A fitted model's guesses (not calculations).

Formula	Space group	Functional	Refr. index
orthorhombic Al2Te2S	Cmc2_1	ML-HSE06 hybrid DFT	2.48